compound & space group & case & theory & remark & result \\
\hline
Pnma FeB(110) on P-3m1 BaMg2P2(10-11) & - & - & ML-r2SCAN+rVV10 with HSE06 band edges & this method failed a lab check & Φ$_{Bn}$ 0.53 eV \\
tantalum silicon yttrium oxide glass (Si/(Ta+Si+Y) = 0.23, Y/(Ta+Si+Y) = 0.04) & - & - & ML-HSE & a learned potential made the glass & predicted band gap including tail states 4.77 eV \\
monoclinic Pr$_3$Dy$_2$Mg$_3$Zn$_6$Ag$_2$Ir$_4$ & Pm, no. 6 & - & ML-r²SCAN & - & electrical resistivity at 300 K 52 micro-ohm cm \\
LuTiO3Br & C2/m & I on O's site, in the growth that favours it most & ML-r2SCAN with HSE06 band edges & further charges may be stable & energy of defect formation with the Fermi level at the gap centre 1.09 eV \\